* orthorhombic TlGa₂SiC₂ (Amm2, #38): ML-r²SCAN direction-averaged coefficient of linear thermal expansion (CLTE) at 300 K 8 ppm/K
* cubic Y₃TiF₁₃ (F4̄3m, #216): ML-r²SCAN enthalpy of formation -3.9 eV atom⁻¹
* orthorhombic Ca₄AgCN₂ (Amm2, #38): ML-HSE06 estimated band gap 0.0 eV
* Eu/ZnSe(001): ML-r²SCAN with HSE06 band edges (remark: this method failed a lab check) n-type SBH 0.2 eV
* a-Ge₀.₅₉S₀.₃Se₀.₁₁: ML-r²SCAN+rVV10 (remark: a learned potential made the glass) energy of formation ΔE_f -0.1 eV atom⁻¹
* monoclinic CsNaCl₆ (P2/m, #10): ML-r²SCAN+rVV10 estimated band gap 2.5 eV
* Immm V3B4(112) on P-421m BaTe3(100): ML-r²SCAN+rVV10 with HSE06 band edges (remark: this method failed a lab check) n-type SBH 0.9 eV
* orthorhombic BiSiLaO₅ (Pbam, #55): ML-r²SCAN+U elastic shear modulus 53 GPa
* triclinic ScPa₃In₂O₁₂ (P1̄, #2), scandium self-interstitial: ML-r²SCAN with HSE06 band edges (remark: further charges may be stable) (-/0) defect level above the top of the valence band 4.1 eV
* rhombohedral Ba₆In₅Se (R3̄c, #167), Ba_In + In_Ba antisite pair, charge: 0: ML-r²SCAN defect formation energy E_form of a closely spaced antisite pair 1.9 eV
* hexagonal BaSnGe₃O₉ (P6̄c2, #188): ML-GW (G₀W₀@r²SCAN) estimated band gap 5.9 eV
* cubic Zn₂Mn₃O₈ (P4₃32, #212): ML-r²SCAN+U and HSE06 low-frequency dielectric constant 12